Estimates, from a fitted model

For each compound: ML-estimated shear modulus [GPa]; ML-estimated atomic volume [Å³ per atom]; ML-estimated θ_D [K]; ML-estimated highest zone-center phonon frequency [meV]
LaGeS | 41.4 23.7 300 35.9
CaGd4Mg3Ge5 | 47.6 23.2 300 34.1
ZnWF6 | 20.6 13.52 270 81.0
EuGa3(AlO3)4 (R32, no. 155) | 106 9.72 650 103
S0.1Tb0.9 | 24.3 29.9 170 26.5
Mn2.43Fe0.47Ca0.1152Sr0.0048Al1.98Si3O12 | 97 9.83 730 125
Si3AlHfN | 94 15.14 520 73.1
Mg0.994La1.6Al0.003O4.401 | 73 12.95 460 85.0
Na0.9K0.1Br | 11.0 27.7 210 19.7
Pr9Ga4ClO19 | 49.7 15.59 380 91.1
Cs0.06Rb2.94LiH2Cl4O13 | 8.9 15.80 240 193
Ni0.99Ru0.01 | 82 10.95 470 36.4
Ca0.7Sr0.3F2 | 38.9 14.33 450 45.4
ErCoAsO | 56 15.20 310 62.7
EuSc2 | 18.4 31.3 210 23.2
SrHIO | 12.3 22.4 180 295